Machine-learning estimates, not calculations

Q: What does ML-predicted r²SCAN+rVV10 give for a film of SrSn(111) (Cmcm) on CoPt(100) (P4/mmm)?
A: The work of separation per unit area is 2.63 J/m^2.

Q: What does ML-predicted r²SCAN+rVV10 give for a film of LaCu<sub>2</sub>(10-11) (P6/mmm) on ScPt(110) (Pm-3m)?
A: The work of separation per unit area is 2.16 J/m^2.

Task: estimate the ML-predicted r²SCAN+rVV10 result for a film of Nb<sub>3</sub>Te(110) (Pm-3n) on Hf<sub>2</sub>Te(001) (C2/m).
Answer: work of separation per unit area 2.56 J/m^2

Q: What does ML-predicted r²SCAN+rVV10 give for a film of NdS<sub>2</sub>(010) (P2<sub>1</sub>/c) on Ba<sub>2</sub>NF(10-14) (R-3m)?
A: The work of separation per unit area is 1.19 J/m^2.